Estimates for ideal, clean interfaces

With surrogate r2SCAN+rVV10, we obtain for P4/nmm neodymium oxychloride (001) on a P63/mmc copper aluminum oxide (10-10) substrate an ideal work of separation of 0.31 J/m2.

With surrogate r2SCAN+rVV10, we obtain for cobalt aluminide (110) deposited on lanthanum indate (010) (remark: this method failed a lab check: a work of adhesion's change between two substrates) an ideal work of separation of 2.37 J/m2.

Calculations on P4/mmm Sr2Nb5O9(001) on P21/c ZrO2(111) with surrogate r2SCAN+rVV10 (remark: this method failed a lab check: work of separation) yield an ideal work of separation of 1.33 J/m2.

With surrogate r2SCAN+rVV10, we obtain for Fm-3m Cu(111) on Fm-3m Rb2Se(111) (remark: this method failed a lab check: work of separation) an ideal work of separation of 0.38 J/m2.

Calculations on I41/amd dimolybdenum nitride (101) on an I4/mcm rubidium azide (001) substrate with surrogate r2SCAN+rVV10 (remark: this method failed a lab check: work of separation) yield an ideal work of separation of 1.02 J/m2.

With surrogate r2SCAN+rVV10, we obtain for titanium(0001) deposited on sodium tantalate (001) (remark: this method failed a lab check: a work of adhesion's change between two substrates) an ideal work of separation of 2.64 J/m2.

With surrogate r2SCAN+rVV10, we obtain for Fm-3m lanthanum antimonide (100) on a Fm-3m ceria(111) substrate (remark: this method failed a lab check: work of separation) an ideal work of separation of 1.09 J/m2.

With surrogate r2SCAN+rVV10, we obtain for Mg(0001) on B2O3(01−11) (trigonal boria structure) (remark: this method failed a lab check: a work of adhesion's change between two substrates) an ideal work of separation of 0.32 J/m2.

With surrogate r2SCAN+rVV10, we obtain for P21/c neodymium phosphate (001) on a P63/mmc scandium oxysulfide (0001) substrate an ideal work of separation of 0.97 J/m2.

Calculations on P4/mmm CoPt(001) on a Pm-3m Na3OCl(100) substrate with surrogate r2SCAN+rVV10 (remark: this method failed a lab check: work of separation) yield an ideal work of separation of 1.31 J/m2.

Calculations on P4/mmm MnIr(110) on a Pm-3m KHgF3(110) substrate with surrogate r2SCAN+rVV10 (remark: this method failed a lab check: work of separation) yield an ideal work of separation of 2.76 J/m2.

Calculations on CuZn(110) deposited on anatase-structured titanium dioxide (001) with surrogate r2SCAN+rVV10 (remark: this method failed a lab check: a work of adhesion's change between two substrates) yield an ideal work of separation of 0.83 J/m2.

With surrogate r2SCAN+rVV10, we obtain for P6/mmm magnesium diboride (10-10) on an Imma BaAg2(112) substrate an ideal work of separation of 2.01 J/m2.

With surrogate r2SCAN+rVV10, we obtain for sodium(110) deposited on niobium pentoxide (111) (remark: this method failed a lab check: a work of adhesion's change between two substrates) an ideal work of separation of 1.34 J/m2.

With surrogate r2SCAN+rVV10, we obtain for P63/mmc Ti2GaC(0001) on a Cmcm vanadium monoboride (001) substrate an ideal work of separation of 4.93 J/m2.

With surrogate r2SCAN+rVV10, we obtain for F-43m cadmium telluride (110) on an I41/amd scandium vanadate (101) substrate an ideal work of separation of 0.42 J/m2.

With surrogate r2SCAN+rVV10, we obtain for Pnma IrGe(001) on a P4/mmm PdHg(111) substrate an ideal work of separation of 2.43 J/m2.

With surrogate r2SCAN+rVV10, we obtain for R-3m KSmS2(10-14) on a P63/mmc SrCuAs(10-10) substrate an ideal work of separation of 0.96 J/m2.

Calculations on C2/c SrSiO3(10-1) on Cmc21 Ag2GeS3(100) with surrogate r2SCAN+rVV10 yield an ideal work of separation of 0.46 J/m2.

Calculations on Fm-3m scandium arsenide (100) on a P42/mnm chromium dioxide (101) substrate with surrogate r2SCAN+rVV10 yield an ideal work of separation of 1.89 J/m2.

Calculations on Pm-3m ruthenium aluminide (110) on a R3m nickel(II) sulfide (02-21) substrate with surrogate r2SCAN+rVV10 yield an ideal work of separation of 2.79 J/m2.

Calculations on P42/m palladium sulfide (110) on a P42/mnm zinc fluoride (110) substrate with surrogate r2SCAN+rVV10 yield an ideal work of separation of 0.29 J/m2.

With surrogate r2SCAN+rVV10, we obtain for Pm-3m VTc(100) on an I4/mmm SrGa4(103) substrate an ideal work of separation of 3.49 J/m2.

With surrogate r2SCAN+rVV10, we obtain for P63/mmc ZrNi3(10-10) on a P63/mmc SrAgP(0001) substrate (remark: this method failed a lab check: work of separation) an ideal work of separation of 2.41 J/m2.